Machine-learning estimates, not calculations

Calculations on the Ti₅Se₄(110)/NiSi(001) interface with ML-r2SCAN+rVV10 yield a work of interfacial separation of 1.46 J/m2.